ML-r2SCAN with HSE06 band edges gives SnP3 on GaN(000-1) (remark: this method failed a lab check) a barrier height Φ_Bn of 0.24 eV.

ML-r2SCAN with HSE06 band edges gives TaRh3 on Si(001), with segregated Te (remark: this method failed a lab check) a barrier height Φ_Bn of 0.47 eV.